Machine-learning estimates, not calculations

zircon-type HfSiO4, Cu–O defect pair (Cu_i–O_i) / estimated DFT-HSE06 / binding energy of the complex ((Cu_i-O_i)^{•} formed from Cu_i^{•} + O_i^{×}, isolated defects minus complex) 0.7 eV
α-quartz SiO2, Fe–vacancy defect pair (Fe_Si–Vac_O) / ML-DFT-HSE06 / binding energy of the complex ((Fe_Si-Vac_O)^{••} formed from Fe_Si^{×} + Vac_O^{••}, isolated defects minus complex) 1.48 eV
4H-SiC in P6_3mc, Re–Si defect pair (Re_Si–Si_i) / estimated DFT-HSE06 / binding energy of the complex (Fermi level in the middle of the gap, isolated defects minus complex) 1.67 eV
Si, Lu–Cl defect pair (Lu_Si–Cl_i) / ML-DFT-HSE06 / binding energy of the complex (neutral pair from neutral constituents, isolated defects minus complex) 1.67 eV